Estimates for ideal, clean interfaces

With ML-predicted r2SCAN+rVV10, we obtain for Pnma BaI2(101) with a P6/mmm HfB2(10-11) overlayer (remark: this method failed a lab check: work of separation) an interfacial work of separation of 0.65 J/m^2.
With ML-predicted r2SCAN+rVV10, we obtain for the interface between Li(110) and BN(0001) (layered boron nitride structure) (remark: this method failed its lab check) an interfacial work of separation of 0.2 J/m^2.
Calculations on Pm-3m Ni3Ge(111) with an Im-3m Fe(110) overlayer with ML-predicted r2SCAN+rVV10 yield an interfacial work of separation of 4.15 J/m^2.
Calculations on Cmcm InI(001) with an Ibam Ti6Ge5(010) overlayer with ML-predicted r2SCAN+rVV10 (remark: this method failed a lab check: work of separation) yield an interfacial work of separation of 1.09 J/m^2.
Calculations on Fd-3m LuIr2(100) with a Fd-3m YPt2(110) overlayer with ML-predicted r2SCAN+rVV10 yield an interfacial work of separation of 3.46 J/m^2.
With ML-predicted r2SCAN+rVV10, we obtain for Pm-3m TlCl(110) with a P-3m1 Ti2O(0001) overlayer (remark: this method failed a lab check: work of separation) an interfacial work of separation of 1.68 J/m^2.
Calculations on Ag(111) on TiAl-ended Ti3AlC(001) (antiperovskite structure) with ML-predicted r2SCAN+rVV10 (remark: this method has passed no lab check, and failed one on pairs that react) yield an interfacial work of separation of 2.37 J/m^2.
Calculations on Pbam PbZrO3(001) with a Fm-3m ThSe(100) overlayer with ML-predicted r2SCAN+rVV10 (remark: this method failed a lab check: work of separation) yield an interfacial work of separation of 1.79 J/m^2.
With ML-predicted r2SCAN+rVV10, we obtain for Cmcm ZrSi(010) on I-4m2 KGa3(112) (remark: this method failed a lab check: work of separation) an interfacial work of separation of 1.73 J/m^2.
Calculations on Pnma Mg2SiO4(101) with a Cmcm Sr3Sn2O7(100) overlayer with ML-predicted r2SCAN+rVV10 yield an interfacial work of separation of 1.84 J/m^2.
With ML-predicted r2SCAN+rVV10, we obtain for P4/mmm TaRu(110) with an I4/m Ta4N5(100) overlayer an interfacial work of separation of 3.93 J/m^2.
With ML-predicted r2SCAN+rVV10, we obtain for I4/mmm Cs2HgO2(110) with a P4/nmm LaOCl(001) overlayer an interfacial work of separation of 0.21 J/m^2.
Calculations on Cmcm YSi(111) on I4/mmm TaNi2(112) with ML-predicted r2SCAN+rVV10 yield an interfacial work of separation of 3.08 J/m^2.
With ML-predicted r2SCAN+rVV10, we obtain for F-43m ZnS(100) with a Fm-3m RbF(100) overlayer an interfacial work of separation of 0.63 J/m^2.
With ML-predicted r2SCAN+rVV10, we obtain for Fm-3m Ir(110) with a P6_3mc MoN(10-10) overlayer an interfacial work of separation of 4.65 J/m^2.
Calculations on Fd-3m NdPt2(100) with an I4/mmm In(001) overlayer with ML-predicted r2SCAN+rVV10 yield an interfacial work of separation of 2.48 J/m^2.